| crystal | functional | minimum interfacial distance [Å] |
|---|---|---|
| hcp Tl(0001)/pyrochlore La₂Zr₂O₇(110) interface | ML-r²SCAN+rVV10 | 2.56 |